These notes report only estimates from a machine-learned model of what the named methods would give, not calculations or measurements. Some random noise has been added.

Note on a Sb–Sb defect pair (Sb_O–Sb_O) in cubic Y2O3: complex binding energy (neutral pair from neutral constituents, positive means attraction) with ML-predicted HSE06 is 1.0 eV.
For a substitutional F dopant adjacent to a substitutional Ga dopant in diamond cubic Si, the Eb (neutral defects, positive = bound) at the ML-predicted HSE06 level of theory is 1.93 eV.
For a film of Sn(100) on W-terminated W2B(001) with Zr at 7.0 atoms per nm² at the interface (remark: this method has passed no lab check, and failed one on pairs that react), the interfacial work of separation (both surfaces relaxed, impurity retained by the one that binds it more strongly) expected from ML-predicted r²SCAN+rVV10 is 3.0 J m-2.
The short answer is that the ML-predicted HSE06 binding energy of the complex for neutral pair from neutral constituents (energy released on pairing) for a vacancy of Si next to Ca on Si's site in diamond cubic Si (Fd-3m) is about 3.06 eV.
System: a vacancy decorated with two Sn on adjacent substitutional sites in diamond-cubic Ge (Fd-3m) with an interstitial W atom attached; functional: ML-predicted HSE06; interstitial detachment energy (cost of moving the added interstitial far from the cluster, all species neutral): about 2.28 eV.
For the defect in diamond cubic Si (Fd-3m) made by adding interstitial Sc to a cluster of four Ge substituted next to a vacancy, we find the ML-predicted HSE06 trap binding energy (last interstitial only, all species neutral, positive if trapped) to be 3.2 eV.
The ML-predicted r²SCAN number for the best-site segregation energy (interface minus semiconductor interior) of the amorphous Ta0.6Si0.4O2.3/Si(001) interface with substitutional Be (remark: an idealized interface; a learned potential made the glass) is about -1.0 eV.
In the ML-predicted r²SCAN+rVV10 description of ReO3(110) covered first with an amount of Cl equivalent to 0.54 ML and then with Pt(111) (remark: this method has passed no lab check, and failed one on pairs that react), the relaxed work of adhesion is about 0.56 J m-2.
